Estimates for ideal, clean interfaces

With surrogate r2SCAN+rVV10, we obtain for Fm-3m AgBr(110) on Fd-3m ZnAl2S4(110) a work of separation of 0.7 J/m².
Calculations on Pbcn Mo2C(010) on P63/mmc TiSe(10-10) with surrogate r2SCAN+rVV10 yield a work of separation of 2.5 J/m².
With surrogate r2SCAN+rVV10, we obtain for P63/mmc PdTe(0001) on Pnma GeSe(001) (remark: this method failed a lab check: work of separation) a work of separation of 0.9 J/m².
With surrogate r2SCAN+rVV10, we obtain for CrB (010) (Cmcm) deposited on NdS (100) (Fm-3m) a work of separation of 2.9 J/m².
With surrogate r2SCAN+rVV10, we obtain for P4/mbm Hf3Si2(110) on P-3m1 ZrS2(0001) (remark: this method failed a lab check: work of separation) a work of separation of 2.8 J/m².
Calculations on Pnma PtSi(100) on P42/nmc ZrO2(001) with surrogate r2SCAN+rVV10 (remark: this method failed a lab check: work of separation) yield a work of separation of 1.3 J/m².
With surrogate r2SCAN+rVV10, we obtain for Mo (110) (Im-3m) deposited on NiB (010) (Cmcm) a work of separation of 4.4 J/m².
Calculations on P63/mcm Hf5Si3(10-10) on Fd-3m Si(100) with surrogate r2SCAN+rVV10 (remark: this method failed a lab check: work of separation) yield a work of separation of 3.3 J/m².
With surrogate r2SCAN+rVV10, we obtain for P63/mmc V2AlC(0001) on R-3c LaAlO3(11-20) (remark: this method failed a lab check: work of separation) a work of separation of 2.1 J/m².
With surrogate r2SCAN+rVV10, we obtain for LaTaO$_{4}$ (100) (P2$_{1}$/c) deposited on Rb$_{3}$AuO (110) (Pm-3m) a work of separation of 1.1 J/m².
With surrogate r2SCAN+rVV10, we obtain for ScAlN$_{2}$ (100) (Pmc2$_{1}$) [wurtzite (11-20)] deposited on HfZrO$_{4}$ (10-2) (P2$_{1}$) [ferroelectric hafnia (210)] a work of separation of 2 J/m².
Calculations on HfMo$_{2}$ (111) (Fd-3m) deposited on CoSn (20-21) (P6/mmm) with surrogate r2SCAN+rVV10 yield a work of separation of 4 J/m².
With surrogate r2SCAN+rVV10, we obtain for Pt$_{2}$Si (100) (I4/mmm) deposited on Pt (100) (Fm-3m) a work of separation of 3.8 J/m².
With surrogate r2SCAN+rVV10, we obtain for Im-3m Li(110) on P4/mmm TiAlN2(001) [rock salt (100)] a work of separation of 1.4 J/m².
With surrogate r2SCAN+rVV10, we obtain for CoPt (101) (P4/mmm) deposited on La$_{2}$GeI$_{2}$ (0001) (R-3m) (remark: this method failed a lab check: work of separation) a work of separation of 0.4 J/m².
With surrogate r2SCAN+rVV10, we obtain for HoRh (110) (Pm-3m) deposited on SrSn (010) (Cmcm) a work of separation of 1.2 J/m².
Calculations on ZrIr$_{3}$ (100) (Pm-3m) deposited on MgO (100) (Fm-3m) with surrogate r2SCAN+rVV10 (remark: this method failed a lab check: work of separation) yield a work of separation of 1.1 J/m².
With surrogate r2SCAN+rVV10, we obtain for CaAg (001) (Cmcm) deposited on Y$_{2}$BiO$_{2}$ (101) (I4/mmm) a work of separation of 1.4 J/m².
With surrogate r2SCAN+rVV10, we obtain for ScB$_{2}$ (11-20) (P6/mmm) deposited on BaGeO$_{3}$ (001) (P2$_{1}$2$_{1}$2$_{1}$) (remark: this method failed a lab check: work of separation) a work of separation of 1.5 J/m².
Calculations on ScB$_{2}$ (10-11) (P6/mmm) deposited on Cu$_{2}$SnTe$_{3}$ (010) (Imm2) with surrogate r2SCAN+rVV10 yield a work of separation of 1.6 J/m².
Calculations on LaInO$_{3}$ (001) (Pnma) deposited on RbLuS$_{2}$ (10-14) (R-3m) with surrogate r2SCAN+rVV10 yield a work of separation of 0.8 J/m².
With surrogate r2SCAN+rVV10, we obtain for Ti$_{3}$O (0001) (P-31c) deposited on Sn (101) (I4$_{1}$/amd) a work of separation of 3 J/m².
Calculations on NdHg (111) (Pm-3m) deposited on HfRu (111) (Pm-3m) with surrogate r2SCAN+rVV10 yield a work of separation of 3.3 J/m².
Calculations on R-3m MoB2(10-11) on P4/mmm CuAu(001) with surrogate r2SCAN+rVV10 yield a work of separation of 4 J/m².
Calculations on TbMg (110) (Pm-3m) deposited on TiIr$_{3}$ (111) (Pm-3m) with surrogate r2SCAN+rVV10 yield a work of separation of 3.6 J/m².
Calculations on LuIr$_{2}$ (111) (Fd-3m) deposited on Mo$_{2}$GaC (0001) (P6$_{3}$/mmc) with surrogate r2SCAN+rVV10 yield a work of separation of 5.5 J/m².
Calculations on Pmc21 InGaN2(100) [wurtzite (11-20)] on Pm-3m ScF3(100) with surrogate r2SCAN+rVV10 yield a work of separation of 1.5 J/m².
Calculations on TbHg (110) (Pm-3m) deposited on Nb$_{6}$C$_{5}$ (11-1) (C2/m) with surrogate r2SCAN+rVV10 yield a work of separation of 2.9 J/m².
Calculations on HfTe$_{2}$ (0001) (P-3m1) deposited on Th (111) (Fm-3m) with surrogate r2SCAN+rVV10 yield a work of separation of 1.3 J/m².
Calculations on Dy (0001) (P6$_{3}$/mmc) deposited on Zr$_{5}$Te$_{4}$ (110) (I4/m) with surrogate r2SCAN+rVV10 yield a work of separation of 1.8 J/m².
With surrogate r2SCAN+rVV10, we obtain for NaNO$_{3}$ (11-20) (R-3c) deposited on Ba$_{3}$P$_{4}$ (010) (Fdd2) a work of separation of 0.8 J/m².
Calculations on LaTe (100) (Fm-3m) deposited on SrTl (100) (Pm-3m) with surrogate r2SCAN+rVV10 yield a work of separation of 1 J/m².